Within ML-r2SCAN, Ta₁₄IrCu (P31m, No. 157) is found to have a R at λ = 633 nm of 61 %.
Ba₃Sr₈ThMgAu (P3, No. 143) was studied in ML-r2SCAN, where its R at λ = 633 nm equals 61 %.
Ca2YHfAs4 (P2/m) was studied in ML-r2SCAN+rVV10, where its R at λ = 633 nm equals 38 %.
Mg₂NiMo₂Ru (P4/nmm, No. 129) was studied in ML-r2SCAN, where its R at λ = 633 nm equals 59 %.
Hf₃Ta₃Be₄Ni₂ (P2₁/c, No. 14) was studied in ML-r2SCAN, where its R at λ = 633 nm equals 59 %.
Y₂MnC₂ (C2/c, No. 15) was studied in ML-r2SCAN, where its R at λ = 633 nm equals 41 %.
Within ML-r2SCAN, ThMo₂Ge₂C (P4/mmm, No. 123) is found to have a R at λ = 633 nm of 52 %.
MgNiCu₄Zn₂ (P4/mmm, No. 123) was studied in ML-r2SCAN, where its R at λ = 633 nm equals 70 %.
BaYHoPdPtAu (P3m1, No. 156) was studied in ML-r2SCAN, where its R at λ = 633 nm equals 51 %.
Within ML-r2SCAN, Y₃PtGa₂Al₃ (P-62m, No. 189) is found to have a R at λ = 633 nm of 53 %.
Within ML-r2SCAN, Sm₅Au₄Zn₄ (I4/m, No. 87) is found to have a R at λ = 633 nm of 60 %.
Within ML-r2SCAN, Mg₂Al₂CrPt (I4/mmm, No. 139) is found to have a R at λ = 633 nm of 58 %.